Surrogate-model predictions

Within surrogate r2SCAN+rVV10, the body-centered cubic tungsten(111)/cubic calcium(110) interface is found to have an interfacial work of separation of 2.41 J/m2.

the tetragonal titanium aluminide (101)/hexagonal vanadium diboride (10-11) interface was studied in surrogate r2SCAN+rVV10, where its interfacial work of separation equals 3.9 J/m2.

Within surrogate r2SCAN+rVV10, the 3C-Ag(100)/monoclinic titanium trisulfide (001) interface (remark: this method failed a lab check: work of separation) is found to have an interfacial work of separation of 0.83 J/m2.

Within surrogate r2SCAN+rVV10, the hexagonal samarium(0001)/cubic Laves phase NdMg2(111) interface is found to have an interfacial work of separation of 1.96 J/m2.